Machine-learning estimates, not calculations

Crystal  Symmetry  System  Method  Remark  Result
α-Al2O3  R-3c  Re on Al's site next to interstitial Al  ML-predicted hybrid DFT (HSE06)  -  pair binding energy (> 0 is attractive) for Re_Al^{0} + Al_i^{+2} → (Re_Al–Al_i)^{+2} 2.33 eV
monoclinic ZrO2  -  (C_O–W_Zr) defect complex  ML-estimated hybrid DFT (HSE06)  shallow levels aren't counted  (0/+4) level relative to the valence band maximum 2.38 eV
monoclinic HfO2  P21/c  Hf on O's site next to In on Hf's site  ML-hybrid DFT (HSE06)  -  pair binding energy (> 0 is attractive) for Fermi level at the host's own trapped hole's level 1.4 eV
α-GaN  -  (P_Ga–Te_N) defect complex  ML-hybrid DFT (HSE06)  shallow levels aren't counted  (+1/+3) level relative to the valence band maximum 1.99 eV